Learned estimates of DFT results for possibly hypothetical materials (not calculations):

Crystal  Symmetry  System  Functional  Remark  Result
sodium potassium iron oxide Na4K2Fe2O5  C2/m  -  ML-r2SCAN+U  without LO-TO splitting  highest optical phonon frequency at Γ 656 cm⁻¹
Ti3O3F6·H2O  Cmm2  -  ML-r2SCAN  -  high-frequency dielectric constant 3.23
ordered Mg0.5Cd0.5S  P-4m2  neutral sulfur-site vacancy (V_{S}), S-rich chemical potentials  ML-r2SCAN+rVV10  -  formation enthalpy 3.50 eV
PtBi2 on top of AlGaN2(000-1)  -  -  ML-r2SCAN  -  areal energy density of the interface 2.21 J/m2
Na3Sr3NbWO10  P-1  -  ML-HSE06  -  effective mass of holes 6.4 m₀
BrO2F(101)  P212121  from the bulk band edges  ML-HSE06  -  VBM depth below vacuum 9.00 eV
scandium tungsten oxide ScWO3  Pm-3m  -  ML-r2SCAN  -  estimated energy gap 0.00 eV
Bi2OS2  P4/nmm  Sc on Bi's site  an ML model of the study of a defect (r2SCAN+rVV10, against HSE06's band edges)  further charges may be stable  E_f(defect) at E_F = (E_V + E_C)/2 for the most favorable chemical potentials 0.92 eV
1L-SnO contacted by Cu(110)  -  -  ML-r2SCAN+rVV10 with HSE06 band edges  this method failed a lab check  E_c − E_F at the interface 1.64 eV
Cs4InBiPb4Se7  P-1  -  ML-r2SCAN+rVV10  -  formation energy from the elements -0.88 eV/atom
amorphous Zr88Hf9B3 oxynitride with 50% N  -  -  ML-r2SCAN with HSE06's shift  a learned potential made the glass; this method failed a lab check  estimated Tauc gap 3.00 eV
scandium titanium zinc fluoride ScTiZnF8  R-3  -  ML-r2SCAN+U  without LO-TO splitting  highest optical phonon frequency at Γ 619 cm⁻¹
YFeGe2O7  C2/m  -  ML-r2SCAN+U and HSE06  -  high-frequency dielectric constant 3.61
Pd2B on top of diamond(111)  -  -  ML-r2SCAN with HSE06 band edges  this method failed a lab check  E_c − E_F at the interface 4.29 eV
bismuth lanthanum selenide Bi3LaSe6  P21/m  (001)-oriented surface, from the bulk band edges  ML-r2SCAN+rVV10  -  VBM depth below vacuum 5.59 eV
GaAsP (P content 50%)/AlAsSb (Sb content 12.5%) on AlAs(001)  -  -  ML-HSE06 with spin–orbit coupling  this method failed a lab check  conduction band discontinuity ΔE_c (positive if higher in AlAs0.875Sb0.125) -0.18 eV
Cs3Tl2Br5Cl2  I4/mmm  -  ML-HSE06  -  estimated energy gap 0.00 eV
intermetallic YAuMg  P-62m  Au and Mg on each other's sites, charge: 0  ML-r2SCAN  -  ΔE for site exchange of a nearby atom pair 1.16 eV
InGaP (In content 93.75%)/MgSSe (Se content 87.5%) on AlP(110)  -  -  ML-HSE06 with spin–orbit coupling  this method failed a lab check  valence band discontinuity ΔE_v (positive if higher in In0.9375Ga0.0625P) 1.49 eV
Al-ended 211 MAX-type Ta2AlC(0001) with a CuPd(110) overlayer  -  -  ML-r2SCAN+rVV10  this method failed a lab check  work of interfacial separation per unit area 4.13 J/m2
intermetallic Al21Fe7Pd2  P-42c  -  ML-r2SCAN  -  bulk elastic modulus 117 GPa
Zr9TiBi3O4  Cmcm  -  ML-HSE06  -  estimated energy gap 0.00 eV
yttrium bismuth telluride Y4Bi3Te  R-3m  -  ML-r2SCAN  -  bulk resistivity at room temperature 29.0 μΩ-cm
KFrTe  P63/mmc  -  ML-r2SCAN+rVV10  -  estimated energy gap 2.08 eV